Estimates, from a fitted model

Columns: ML-estimated Debye characteristic temperature [kelvins]; ML-estimated bulk modulus [GPa]; ML-estimated shear modulus [GPa]
Ru$_{0.83}$Au$_{0.17}$ 420 276 137
Co$_{0.0108}$Rh$_{1.0692}$Ge 330 164 67
Cr$_{0.03}$V$_{4.74}$Te$_4$ 250 56 34.8
Ti$_{0.3}$Te$_{0.11}$Pb$_{0.7}$Se$_{0.89}$ 180 42.6 21.8
LuPd$_2$Si 270 143 51
Si2NiSb3 290 78 36.1
KCo2SiIO7 340 50 27.6
CaCo$_2$ 320 92 36.0
Ag$_3$GdO$_3$ 220 92 23.3
Rb2TeC2 (I4/mmm) 160 20.6 9.9
Mg3GaP3 400 59 32.2
Tb18Ta2Cd3Te6Se6 210 70 35.2
Lu0.8Sc0.2MnSi (Pnma) 360 112 68
Ba3Co2O6 300 104 40.9
GeHfO 400 183 98
CdNb$_2$O$_6$ (P4$_2$/mnm) 440 163 62
O$_7$Os$_2$Sr$_2$ 400 150 65
CrPd$_2$Zn 290 144 54
O$_4$Pd$_2$Sb$_2$Se$_2$Y 250 65 31.3
Ge$_2$IrSe 250 120 54
Co$_2$GaGe 380 180 64
LaY2Ge2 290 66 41.9
MgSnS2 300 46.8 26.6
ZrOs$_{0.3}$Ru$_{0.7}$As 310 183 86